A fitted model's guesses for known or invented materials.

ML-DFT-r2SCAN predicts that the Cu<sub>2</sub>As/O-terminated diamond(111) interface has an interface energy of -2.2 J/m².
ML-r²SCAN+rVV10 gives amorphous Sb37Ge16Te47 (remark: a learned potential made the glass) a ΔE<sub>f</sub> of 0.1 eV per atom.